Estimates for ideal, clean interfaces

Crystal & Functional & Remark & Work of separation W_sep [J m-2] \\
\hline
W2C(010)/Pb2O3(10-1) & ML-estimated r2SCAN+rVV10 & this method failed a lab check: work of separation & 4.22 \\
HoRh(110)/Pd(111) & ML-estimated r2SCAN+rVV10 & - & 3.84 \\
TiW(111) [bcc (111)]/BiO2(100) & ML-estimated r2SCAN+rVV10 & this method failed a lab check: work of separation & 7.62 \\
Cr3C2(100)/Hf3Al3C5(0001) & ML-estimated r2SCAN+rVV10 & - & 3.55 \\
YRh2(111)/Au(111) & ML-estimated r2SCAN+rVV10 & - & 3.22 \\
K3Bi(0001)/LaOS(110) & ML-estimated r2SCAN+rVV10 & - & 0.92 \\
Li(110)/Fe3O4(110) & ML-estimated r2SCAN+rVV10 & - & 1.94 \\
CuAl(001)/rhombohedral CuAlO2(01-12) & ML-estimated r2SCAN+rVV10 & this method failed a lab check: work of separation & 1.36 \\
P-31m Ta2N(10-10) on P4/mmm PdHg(110) & ML-estimated r2SCAN+rVV10 & - & 2.72 \\
Ti3O(10-10)/Ti3B4(001) & ML-estimated r2SCAN+rVV10 & - & 3.06 \\
FeB(001)/Ho(10-10) & ML-estimated r2SCAN+rVV10 & - & 3.55 \\
Ir(111) on Mo2C(111) (ζ-Fe2N structure) & ML-estimated r2SCAN+rVV10 & this method has passed no lab check, and failed one on pairs that react & 4.17 \\